Machine-learning estimates (not calculations).

Compound & Space group & Functional & Result \\
\hline
monoclinic Pa$_{2}$N$_{3}$H & No. 12 & ML-r2SCAN + spin-orbit coupling & conduction spin splitting 0.0 meV \\
monoclinic Y$_{2}$GeO$_{6}$ & No. 14 & ML-r²SCAN & mean phonon frequency 371 cm-1 \\